Estimated by a model fitted to DFT

[ML-predicted HSE06] SiGe, ordered as zinc blende (the real alloy is random), +1 state of interstitial S: rate-limiting migration barrier = 1.61 eV
[surrogate HSE06] rutile (TiO2), Re on Ti's site next to interstitial K: binding energy (positive if they attract) (Fermi level at the host's own trapped hole's level) = -0.03 eV
[estimated HSE06] rhombohedral perovskite LaAlO3, one Cu atom in place of a host La atom and Sn occupying one La site side by side (remark: shallow levels aren't counted): transition level below conduction band (+2/+1) = 5.19 eV
[surrogate HSE06] MgO [Fm-3m], complex of titanium substituting for magnesium and a beryllium atom at an interstitial site (remark: shallow levels aren't counted): energy of the +2/0 transition above the valence band top = 5.38 eV